{"formula": "rhombohedral IrCu2Ga4Zn8Ca3", "sg": "R-3m", "xc": "ML-r2SCAN", "average imaginary part of the interband relative permittivity (800–2500 nm)": 48}
{"formula": "Mg4Ni3AgSn4Pd4", "sg": "P2", "xc": "ML-r2SCAN", "average imaginary part of the interband relative permittivity (800–2500 nm)": 23}
{"formula": "tetragonal AgMo2Ge3", "sg": "P4/mmm", "xc": "ML-r2SCAN", "average imaginary part of the interband relative permittivity (800–2500 nm)": 26}
{"formula": "Sn2TeSe2", "sg": "R-3m", "xc": "ML-r²SCAN+rVV10", "average imaginary part of the interband relative permittivity (800–2500 nm)": 15}
{"formula": "monoclinic Hf4C3N", "sg": "Pm", "xc": "ML-r2SCAN", "average imaginary part of the interband relative permittivity (800–2500 nm)": 10}
{"formula": "tetragonal Sn6PtLa2", "sg": "P-4m2", "xc": "ML-r2SCAN", "average imaginary part of the interband relative permittivity (800–2500 nm)": 43}
{"formula": "V3NiC", "sg": "Cmcm", "xc": "ML-r2SCAN", "average imaginary part of the interband relative permittivity (800–2500 nm)": 51}
{"formula": "tetragonal AuPd3Ti2", "sg": "P4mm", "xc": "ML-r2SCAN", "average imaginary part of the interband relative permittivity (800–2500 nm)": 20}